At the ML-BEEF-vdW, on RPBE's structures level, the (010) facet of BaYRh [Cmcm] shows a BEEF-vdW hydrogen adsorption energy E_ads of -0.5 eV.
According to ML-r²SCAN, the (110) facet of CoNi₆Bi [P4/nmm] has an Ead of H using r²SCAN of -0.6 eV.
At the ML model of the study of adsorption in HSE06 (starting from r2SCAN's structures) level, the (010) facet of CrB₂ [Pnma] shows a S adsorption energy (HSE06) of -2.3 eV.
At the ML model of the study of adsorption in HSE06+D4 (starting from r2SCAN's structures) level, the (203̄) facet of SrCa₂(TeO₃)₃ [P2₁] shows a F* adsorption energy ΔE_ads (hybrid DFT, HSE06+D4) of 0.9 eV.
According to ML-RPBE, the (100) facet of Tm₂Re₃P₄ [P2₁/c] has an O adsorption energy (RPBE) of -1.2 eV.
According to ML-r²SCAN, the (110) facet of TiAg₃Zn₁₂ [P4/mmm] has an Ead of H using r²SCAN of -0.2 eV.
At the ML-RPBE level, the (011̄2) facet of B₃AsP₂ [P3m1] shows a S adsorption energy (RPBE) of -0.6 eV.
According to an ML model of the study of adsorption in HSE06 (starting from r2SCAN's structures), the (103) facet of Mg₂HfAl₃ [P4/mmm] has an E_ads of OH (HSE06) of -1.9 eV.
According to an ML model of the study of adsorption in HSE06 (starting from r2SCAN+rVV10's structures), the (100) surface of Ni3Pd2Pt [P-1] has an E_ads of CO (HSE06) of -1.7 eV.
At the ML-BEEF-vdW, on RPBE's structures level, the (111) facet of TiWCu [P4/nmm] shows a BEEF-vdW hydrogen adsorption energy E_ads of -0.8 eV.
At the ML-r²SCAN level, the (001) facet of CaFe₅Al₇ [Imm2] shows an E_ads of CH₃ (r2SCAN) of 0.2 eV.
According to ML-BEEF-vdW, on RPBE's structures, the (001) facet of Ti₄CoCu [P4/mmm] has a BEEF-vdW hydrogen adsorption energy E_ads of -0.7 eV.
According to an ML model of the study of adsorption in HSE06 (starting from r2SCAN's structures), the (021) facet of GaMo₃N₅ [Cmcm] has a H adsorption energy (HSE06) of -1.3 eV.
According to ML-RPBE, the (110) facet of RhPtSi [F4̄3m] has a H adsorption energy (RPBE) of -0.3 eV.
At the ML model of the study of adsorption in HSE06 (starting from r2SCAN's structures) level, the (100) surface of Y2PtAu [P21/m] shows an E_ads of CO (HSE06) of -1.3 eV.
At the ML-RPBE level, the (100) facet of Zr₂Ti₃Sn₄ [P2₁/c] shows a N adsorption energy (RPBE) of -1.9 eV.